| crystal | symmetry | case | theory | migration energy barrier [eV] |
|---|---|---|---|---|
| orthorhombic LaInO3 (lanthanum indium oxide) | Pnma | Va_O migration, ion charge: -2, path: the easiest | ML-r²SCAN on a learned potential's paths | 0.5 |
| Cs2UO4 | I4/mmm | O migration by the interstitial mechanism, path: the easiest | ML-HSE06 on a learned potential's paths | 1.5 |
| monoclinic KCo2Se3 | P2_1/m | Se_i diffusion, path: the easiest | ML-HSE06 on a learned potential's paths | 0.5 |
| triclinic C6H13Cl2NO | P-1 | Va_N migration, ion charge: 2, path: the easiest | ML-HSE06 on a learned potential's paths | 1.2 |
| tetragonal Li2InGaTe4 | I-42m | Va_Li migration, ion charge: 1, path: the easiest | ML-r²SCAN+rVV10 on a learned potential's paths | 0.7 |
| monoclinic Sr2CoAsO6 | C2/m | Va_O migration, ion charge: -2, path: the easiest | ML-HSE06 on a learned potential's paths | 0.8 |
| monoclinic Sc2Se3 (scandium sesquiselenide) | C2/c | Va_Sc migration, ion charge: 1, path: the easiest | ML-r²SCAN on a learned potential's paths | 1.2 |
| cubic Ca8N4S | F-43m | S_i diffusion, ion charge: 3, path: the easiest | ML-r²SCAN on a learned potential's paths | 1.0 |